Predictions of a model fitted to DFT:

## NaYGa2P2 (space group P63mc)
ML-r²SCAN results
average lattice thermal conductivity κ_L at room temperature without isotope scattering (Boltzmann transport equation, r2SCAN): 4.4 W m⁻¹ K⁻¹

## YAu3Ga2 (space group #62)
ML-r²SCAN results
modulus of rigidity: 30.8 GPa

## rhodium silicide in contact with 4H-SiC(0001)
ML-r²SCAN with HSE06 band edges results
remark: this method failed a lab check
n-SBH: 1.62 eV

## La2Co3In (space group #164)
ML-r²SCAN, from the Fermi surface results
mean plasma frequency: 2.19 eV

## crystalline ReZr/a-HfO2 gate stack, with 4.5 interfacial O atoms per nm²
ML-r²SCAN results
remark: a learned potential made the glass; this method failed a lab check
effective work function of the metal on the dielectric: 3.66 eV

## Cu(111) on TeO2(101) (paratellurite structure)
ML-r²SCAN+rVV10 with HSE06 band edges results
n-SBH: 1.52 eV

## Ta2MoN5 (space group P-1), (1-12) surface
ML-r²SCAN results
electron work function: 4.61 eV

## BeTiN2 (space group #160)
ML-r²SCAN, quasi-harmonic to first order results
r²SCAN orientation-averaged coefficient of linear thermal expansion at room temperature: 6.9 10⁻⁶/K

## CaMg7Al16SnGe7O48 (space group #1), for T = 300 K
ML-r²SCAN results
isotope-pure lattice thermal conductivity (LTC): 10.6 W m⁻¹ K⁻¹

## Na3Ca2NpO6 (space group #12)
ML-HSE results
predicted energy gap: 3.17 eV

## P63/mmc Hf2S(0001) on Fm-3m LiH(100)
ML-r²SCAN+rVV10 with HSE06 band edges results
remark: this method failed a lab check
n-SBH: 0.57 eV

## a-Si0.43Mg0.37Sc0.2O1.53
ML-r²SCAN results
remark: a learned potential made the glass
per-atom formation energy: -3.09 eV/atom

## Sc6InBO13 (space group #182)
ML-DD-RSH-CAM results
predicted energy gap: 4.95 eV

## Mg2Ru2Si (space group #71)
ML-GGA-PBEsol results
bulk modulus B: 125 GPa

## SrSnO3 (space group R3c), interstitial Sn, in the growth that favours it most
ML-r²SCAN with HSE06 band edges results
remark: further charges may be stable
formation energy with the Fermi level at midgap: 2.18 eV

## Cu2ZnGeS4 (space group #121), Pt_{Ge}
ML-r²SCAN with HSE06 band edges results
remark: further charges may be stable
(−1/0) charge transition level above the VBM: 0.86 eV

## Nb4C3As (space group Cmme)
ML-r²SCAN results
predicted energy gap: 0.00 eV

## CaLa2O4 (space group P21), (100) surface
ML-r²SCAN results
surface energy σ: 0.85 J m-2

## Zr12Zn8Ga3NiC4 (space group Fd-3m)
ML-r²SCAN results
formation energy: -0.63 eV/atom

## Y6Rh2N (space group #14)
ML-r²SCAN results
formation energy: -0.85 eV/atom

## Fe2(C2O4)(HAsO4)2·2H2O (space group P-1)
ML-r²SCAN+U+rVV10 results
remark: without LO-TO splitting
ω_max(Γ): 3552 cm-1

## Zr2Si3Te (space group #63), neutral V_{Te}, under tellurium-rich conditions
ML-r²SCAN results
formation energy: 2.52 eV

## Ag(001) on ZrSi(210) (FeB structure)
ML-r²SCAN+rVV10 results
remark: this method failed a lab check
ideal work of separation: 2.10 J m-2

## Nd2Zn2In3 (space group #63)
ML-r²SCAN, quasi-harmonic to first order results
r²SCAN orientation-averaged coefficient of linear thermal expansion at room temperature: 15.6 10⁻⁶/K

## Cd0.1875Mg0.8125Te/Hg0.6875Cd0.3125S on CdTe(001)
ML-HSE06+SOC results
remark: this method failed a lab check
CBO (Hg0.6875Cd0.3125S relative to Cd0.1875Mg0.8125Te): -1.58 eV

## Li2Pb2Ge2O7 (space group P1)
ML-HSE results
optical dielectric constant: 3.72

## Rb3ScAs2 (space group #164)
ML-r²SCAN results
electron band mass: 0.66 mₑ

## a-In0.76Mg0.14Sn0.1O1.48
ML-r²SCAN+rVV10 results
remark: a learned potential made the glass
density (d): 6.50 g/cm³

## Cu, gold dissolved at low concentration
ML-r²SCAN results
enthalpy of dissolution of the solute from its elemental form: 0.11 eV

## MgZr24Ti5B3As36N3 (space group #2), (2-11) facet
ML-r²SCAN results
electron work function: 4.45 eV

## Pt2CuAg (space group #166)
ML-HSE results
predicted energy gap: 0.00 eV

## interface between copper(111) and lead(II) oxide (001)
ML-r²SCAN+rVV10 results
remark: this method failed a lab check
ideal work of separation: 0.74 J m-2